Estimates for ideal, clean interfaces

surrogate r²SCAN+rVV10 predicts that CuInO2(01-12)/ZrSiO4(100) has a work per unit area to separate the interface into two free surfaces of 1.4 J/m².

surrogate r²SCAN+rVV10 gives V2B3(010)/InAs(110) (remark: this method failed a lab check: work of separation) a work per unit area to separate the interface into two free surfaces of 2.65 J/m².

surrogate r²SCAN+rVV10 gives Fm-3m HgPo(110) on C2/m CuAl(11-2) a work per unit area to separate the interface into two free surfaces of 1.79 J/m².

surrogate r²SCAN+rVV10 predicts that TaIr3(111)/Zr(0001) has a work per unit area to separate the interface into two free surfaces of 5.26 J/m².

surrogate r²SCAN+rVV10 gives Ni3Sn4(100)/trigonal Pr2O3(0001) (remark: this method failed a lab check: work of separation) a work per unit area to separate the interface into two free surfaces of 1.39 J/m².

surrogate r²SCAN+rVV10 predicts that FeF2(101)/BaSiO3(001) has a work per unit area to separate the interface into two free surfaces of 1.01 J/m².

surrogate r²SCAN+rVV10 predicts that P63/mmc Co(0001) on R-3m Ba3P2O8(0001) (remark: this method failed a lab check: work of separation) has a work per unit area to separate the interface into two free surfaces of 0.4 J/m².

surrogate r²SCAN+rVV10 predicts that Rh(100)/LaCrO3(001) (remark: this method failed a lab check: work of separation) has a work per unit area to separate the interface into two free surfaces of 2.03 J/m².